{"compound": "triclinic In2NiGeS6", "space_group": "P1, #1", "method": "ML-r2SCAN+U", "effective mass (holes) [mₑ]": 2.80}
{"compound": "orthorhombic Mg-Rh-Bi compound MgRhBi", "space_group": "Cmcm, #63", "system": "(130) face", "method": "ML-RPBE", "surface energy per unit area [J/m²]": 0.51}